# Properties predicted by machine learning for materials that may not exist (not simulated directly)

crystal & space group & functional & remark & result \\
\hline
bilayer CuTeBr & - & ML-r²SCAN+rVV10 & this method failed a lab check & reversible work of separation per unit interface area 0.318 J m-2 \\
NbN(10-10) (P-6m2)/RuSi(100) (P213) & - & ML-r²SCAN+rVV10 with HSE06 band edges & this method failed a lab check & Schottky barrier to the conduction band 0.41 eV \\
AuGe2PdSn10 & Pm & ML-DFT (r2SCAN) & - & estimated energy band gap 0.00 eV \\
β-Ga2O3/β-Al1.25Ga0.75O3 on β-Al0.75Ga1.25O3(−201) & - & an ML model of a dielectric-dependent hybrid+SOC & this method failed a lab check & valence band step from β-Al1.25Ga0.75O3 to β-Ga2O3 0.32 eV \\
ZnIn2S4 (indium zinc sulfide) & Pnma & ML-DFT (r2SCAN) & without LO-TO splitting & ω_max(Γ) 361 1/cm \\
ZrNi4O8 & Cm & ML-hybrid DFT (HSE06) & - & estimated energy band gap 1.65 eV \\
Y2Cu9Zn8 & R-3m & ML-DFT (r2SCAN) & - & shear elastic modulus 51 GPa \\
Cu6MgSn & P-6m2 & ML-DFT (r2SCAN) & - & enthalpy of formation -0.02 eV atom⁻¹ \\